Crystal  Symmetry  Case  Functional  Remark  (0/+) level relative to the valence band maximum [eV]
MgAg2SiO4  I-4  V_Mg  ML-DD-RSH-CAM  further charges may be stable  0.88
Lu2Te3  P-1  Sc on Lu's site  ML-r²SCAN with HSE06 band edges  further charges may be stable  0.01
magnesium zinc selenide (MgZn2Se3)  Cc  Sn_Zn  ML-HSE06 hybrid DFT  further charges may be stable  1.72
LaNbO4  I41/amd  F on O's site  ML-HSE06 hybrid DFT  further charges may be stable  4.42